# Predictions of a model fitted to DFT for possibly hypothetical materials (not calculations)

ML-r²SCAN run on Ag5(AsO4)Te (P4/nmm) finished: mean electron effective mass = 0.245 electron masses
ML-r2SCAN+rVV10 run on film of CuAu(101) on Al-ended Ti3AlC2(0001) (remark: this method failed a lab check) finished: work of separation = 2.99 J/m²
ML-r²SCAN run on BaLaNbVO6 (P-421m) finished: plasma frequency = 1.26 eV
ML-r²SCAN run on CuRaSiO4(101) (Pnma) finished: surface energy = 0.73 J/m²
ML-r²SCAN run on ordered AlAs0.5P0.5 (I-42d), T = 300 K finished: isotopically pure lattice thermal conductivity = 53 W/(m K)
ML-r²SCAN run on Si0.53Sc0.23Al0.19Y0.05Ox glass (remark: a learned potential made the glass) finished: formation energy = -3.16 eV/atom
an ML model of a dielectric-dependent hybrid+SOC run on interface of β-(Al0.375Ga0.625)2O3 with β-Al1.25In0.25Ga0.5O3 grown on β-AlIn0.25Ga0.75O3(001) (remark: this method failed a lab check) finished: electron barrier from the first layer into the second = 0.01 eV
ML-HSE06+SOC run on interface of InGaAs (In fraction 0.75) with GaAs grown on Ge(001) (remark: this method failed a lab check) finished: hole barrier from the first layer into the second = 0.26 eV
ML-r2SCAN+rVV10 run on silicon-boron glass (86 at.% Si and 14 at.% B, 2.633 g/cc) (remark: a learned potential made the glass) finished: formation energy = 0.31 eV/atom
ML-r²SCAN run on La3CdAlS7 (Cc) finished: mean electron effective mass = 1.74 electron masses
ML-r²SCAN run on interface between Ca3Mg and a-SiO2 (remark: a learned potential made the glass) finished: unrelaxed work of separation = 3.00 J/m²
ML-r2SCAN+rVV10 with HSE06 band edges run on Li2P2Te6 (C2/m), P vacancy, at the allowed chemical potentials that minimize its formation energy (remark: further charges may be stable) finished: formation energy with Fermi level in mid gap = 1.00 eV
ML-HSE06+SOC run on interface of InSb with HgMgS (Hg fraction 0.5) grown on InP(001) (remark: this method failed a lab check) finished: electron barrier from the first layer into the second = -0.29 eV
ML-r2SCAN+rVV10 run on NaYZn2Te4(0001) (P-3m1) finished: ionization potential = 3.00 eV
ML-r2SCAN+rVV10 run on Bi3O2SeSI (P4nc) finished: formation energy = -0.89 eV per atom
ML-r2SCAN+U and HSE06 run on Ca3Mg2Si4O14 (C2/c) finished: static dielectric constant = 8.3